Estimates, from a fitted model

For each compound: ML-estimated band gap [eV]; ML-estimated Debye temperature Θ_D [kelvins]; ML-estimated volume per atom V₀ [Å³]; ML-estimated linear thermal expansion coefficient [10⁻⁶/K]; ML-estimated shear modulus [GPa]
Tl2CuBrCl3 | 1.82 130 28.1 24.0 7.2
CdTe0.3Se0.7 | 1.48 170 29.5 4.2 15.5
Sn0.5Ca0.5S | 1.58 280 24.0 15.4 27.6
KAg0.8Na1.2PS4 (I-42m) | 3.12 250 23.6 23.3 13.0
Dy2ZnO4 (Fd-3m) | 4.56 400 14.05 7.9 62
Cs2SbCu3Te4 | 0.98 160 31.3 24.6 13.3
Nd4Si2Se3O7 | 2.97 350 16.29 9.9 53
TeP | 1.15 190 26.3 17.6 15.9
Ga0.7In0.3Sb (F-43m) | 0.48 240 30.0 6.5 28.9
Bi3.6La0.4Ti3O12 | 3.57 350 12.96 8.2 51
NaLaIn3.98Ga0.02S8 | 2.09 250 22.6 14.6 24.3
Y4Ge3Se6O6 | 2.34 260 19.94 9.5 27.4
Cr4As2O11 | 2.63 610 10.35 6.5 92
Sn0.9Zr0.1S | 1.11 240 24.4 15.5 21.1
Mg3Se4 | 2.12 270 23.1 13.7 22.9
MgCeAsO | 1.15 340 19.34 12.5 45.9
Zr0.06Li0.94Br | 4.48 250 21.2 44.9 15.2
HgTaSc2LuO8 | 3.67 380 12.49 7.5 67
Mg2FeNbO6 | 2.26 600 10.52 8.8 83
YRbGeS4 | 3.19 230 26.2 17.9 14.8
Au4GaSe8 | 0.97 160 24.2 12.8 16.1
GePdS4 | 1.66 230 21.2 10.0 17.4
Fe(NCO)2 | 3.38 350 13.02 12.4 20.2
Sr1.92Ba0.08V2O7 | 3.00 360 14.76 8.7 29.1
MnZnLi3C3N6 | 3.72 420 12.34 14.1 25.9
BiAgCs2F6 | 3.58 200 20.3 19.0 15.3
GeIn2Se6Pb | 1.64 170 27.3 11.5 15.3
AlSr2SbGeSe6 | 1.92 220 27.2 13.9 19.9
TiCs2TeO6 | 3.42 300 17.20 17.2 31.1
SbCd4Se2S | 1.10 180 28.3 5.7 16.8
La0.8NaBi0.2Se2 | 1.70 220 27.4 19.0 21.8
B2S2.6Se0.4 | 2.82 260 20.3 16.0 11.0